# ML estimates for possibly hypothetical materials (not simulated directly)

Ge(SeO3)2 (space group Pa-3), Ca on O's site
functional: ML-DD-RSH-CAM
remark: further charges may be stable
transition level above valence band (+1/0): 4.3 eV

ZrW2Se8 (space group P213), W on Zr's site
functional: ML-r2SCAN with HSE06 band edges
remark: further charges may be stable
transition level above valence band (+1/0): 0.8 eV

Al₃InP₃N (space group Cm, No. 8), substitutional Ce on the In site (CeIn)
functional: ML-r2SCAN with HSE06 band edges
remark: further charges may be stable
transition level above valence band (+1/0): 0.9 eV

BaMgFeF₇ (space group P2₁/c, No. 14), F vacancy (VF)
functional: ML-r2SCAN with HSE06 band edges
remark: further charges may be stable
transition level above valence band (+1/0): 4.3 eV

Ba₂SrWO₆ (space group C2/m, No. 12), substitutional F on the O site (FO)
functional: ML-r2SCAN with HSE06 band edges
remark: further charges may be stable
transition level above valence band (+1/0): 3.8 eV

potassium fluoride (space group Fm3̄m, No. 225), F vacancy (VF)
functional: ML-DD-RSH-CAM
remark: further charges may be stable
transition level above valence band (+1/0): 8.5 eV

Zn₂Sn₂As₃P (space group C2, No. 5), substitutional Cu on the Zn site (CuZn)
functional: ML-r2SCAN+rVV10 with HSE06 band edges
remark: further charges may be stable
transition level above valence band (+1/0): 0.0 eV

Ba₃P₂Se₈ (space group P3̄m1, No. 164), substitutional K on the Ba site (KBa)
functional: ML-DD-RSH-CAM
remark: further charges may be stable
transition level above valence band (+1/0): 0.1 eV

mercurous tungstate (space group C2/c, No. 15), W-on-Hg antisite defect (WHg)
functional: ML-DFT-HSE06
remark: further charges may be stable
transition level above valence band (+1/0): 1.9 eV

Sr₂TaN₃ (space group C2/c, No. 15), substitutional W on the Ta site (WTa)
functional: ML-DFT-HSE06
remark: further charges may be stable
transition level above valence band (+1/0): 2.7 eV

palladium nitrate (space group P2₁/c, No. 14), interstitial H atom (Hᵢ)
functional: ML-DFT-HSE06
remark: further charges may be stable
transition level above valence band (+1/0): 1.1 eV

ZnSnAs2 (space group I-42d), Sn on As's site
functional: ML-DFT-HSE06
remark: further charges may be stable
transition level above valence band (+1/0): 0.1 eV

ZrSiTe₄ (space group Cmc2₁, No. 36), substitutional Cl on the Te site (ClTe)
functional: ML-DD-RSH-CAM
remark: further charges may be stable
transition level above valence band (+1/0): 0.7 eV

Cs2UO2(V2O7) (space group Pmmn), interstitial Cs
functional: ML-r2SCAN with HSE06 band edges
remark: further charges may be stable
transition level above valence band (+1/0): 2.9 eV

Mg3(ScO3)2 (space group R-3c), Pt on O's site
functional: ML-r2SCAN with HSE06 band edges
remark: further charges may be stable
transition level above valence band (+1/0): 2.7 eV

copper aluminum oxide (space group P6₃/mmc, No. 194), substitutional Ba on the O site (BaO)
functional: ML-DFT-HSE06
remark: further charges may be stable
transition level above valence band (+1/0): 2.0 eV